Estimated by a model fitted to DFT

hexagonal Nd(0001)/body-centered cubic W(110) stack; ML-r2SCAN+rVV10; work of separation: 3.26 J/m²
tetragonal VNi$_3$(001)/orthorhombic Cr$_3$C$_2$(001) stack; ML-r2SCAN+rVV10; work of separation: 5.6 J/m²
Fm-3m YB12(100) on Fm-3m Xe(111); ML-r2SCAN+rVV10 (remark: this method failed a lab check: work of separation); work of separation: 0.22 J/m²
monoclinic ZrTe$_3$(001)/rhombohedral LiPb(01-12) stack; ML-r2SCAN+rVV10; work of separation: 0.6 J/m²
monoclinic AlGa$_3$N$_4$(010) [wurtzite (11-20)]/orthorhombic perovskite NaMgF$_3$(010) stack; ML-r2SCAN+rVV10; work of separation: 1.6 J/m²
Be(0001) bonded to PdCoO$_2$(01−12); ML-r2SCAN+rVV10 (remark: this method has passed no lab check, and failed one on pairs that react); work of separation: 2.85 J/m²
monoclinic Ir$_4$Si$_5$(100)/orthorhombic SrGd$_2$O$_4$(100) stack; ML-r2SCAN+rVV10 (remark: this method failed a lab check: work of separation); work of separation: 1.52 J/m²
AgMg(110) on Y-ended YB2(0001) (aluminium diboride structure); ML-r2SCAN+rVV10 (remark: this method has passed no lab check, and failed one on pairs that react); work of separation: 1.91 J/m²